Compound; Symmetry; Case; Theory; Remark; Result
amorphous 51TiO2–42ZrO2–7SiO2 (mol%); -; -; ML-r2SCAN with HSE06's shift; "a learned potential made the glass; this method failed a lab check"; estimated Tauc optical gap 4.23 eV
amorphous 93.6HfO2–6.4Ta2O5 (mol%); -; -; ML-r2SCAN+rVV10; a learned potential made the glass; Young's modulus E 146 GPa
Cs2SrV2O7; C2/c; (001) slab; ML-r2SCAN; -; surface energy per unit area 0.32 J/m²
GeO2; P3221; F on O's site; ML-r2SCAN; further charges may be stable; (+1/0) defect level above the top of the valence band 3.97 eV
CaGe7; C2/m; -; ML-r2SCAN; -; formation energy per atom -0.16 eV per atom
P-4m2 Si3Ge(210) [diamond structure (310)] on P4mm BaTiO3(110), fit 3; -; -; ML-r2SCAN+rVV10 with HSE06 band edges; -; valence band step from the substrate to the film 3.21 eV
Cmcm ScGe(001) on F-43m DyNiSb(110); -; -; ML-r2SCAN+rVV10 with HSE06 band edges; "this method failed a lab check; 4f levels left out"; n-SBH 0.15 eV
amorphous 71.3In2O3–13.9Ga2O3–14.8ZnO (mol%); -; -; ML-r2SCAN+rVV10; a learned potential made the glass; mass per unit volume 6.61 g cm⁻³
Sc3Ga5O12; Cm; (010) surface, from the bulk band edges; ML-r2SCAN+U; -; ionization potential (IP) 6.75 eV
Ru3Ge7; I-43m; -; ML-r2SCAN; -; modulus of elasticity in shear 42.5 GPa
amorphous Hf87Ba13 oxynitride with 50% N; -; -; ML-r2SCAN+rVV10; a learned potential made the glass; mass per unit volume 9.20 g cm⁻³
AcNi2Sn2; Fddd; -; ML-PBEsol; -; formation energy per atom -0.51 eV per atom
amorphous 78TiO2–22PbO (mol%); -; -; ML-r2SCAN+rVV10; a learned potential made the glass; Young's modulus E 87 GPa
Pna21 CdP2(100) covered by Fm-3m Au(111); -; -; ML-r2SCAN+rVV10 with HSE06 band edges; this method failed a lab check; n-SBH 1.25 eV
Sb3AsO6; Pc; -; ML-r2SCAN; -; r2SCAN electronic dielectric constant 4.39
CaC2O4; C2/m; neutral C vacancy, C-rich; ML-r2SCAN; -; formation enthalpy 3.72 eV
Al15MoO24; R32; (10-14) slab; ML-r2SCAN; -; surface energy per unit area 1.95 J/m²
WTe2; R3m; V_Te center, at the chemical potential limit most favorable to the defect; ML-r2SCAN+rVV10 with HSE06 band edges; further charges may be stable; formation energy with the Fermi level at midgap 2.84 eV
YSn3 on ZnS(001); -; -; ML-r2SCAN with HSE06 band edges; this method failed a lab check; n-SBH 0.92 eV
Pb2MnO4; P-421c; -; ML-r2SCAN+U; -; estimated VBM–CBM gap 1.61 eV
Ag(111)/CaMoO4(112); -; -; ML-r2SCAN+rVV10; this method failed a lab check; work of interfacial separation per unit area 0.55 J/m²
Ca4SiN4; P21/c; La on Ca's site; ML-HSE06; further charges may be stable; (+1/0) defect level above the top of the valence band 2.43 eV
R-3m KLaTe2(01-12) on Pnma Sb2Se3(100); -; -; ML-r2SCAN+rVV10 with HSE06 band edges; -; valence band step from the substrate to the film 0.23 eV
Ba2Au3Zn4Ca; Amm2; -; ML-r2SCAN; -; formation energy per atom -0.51 eV per atom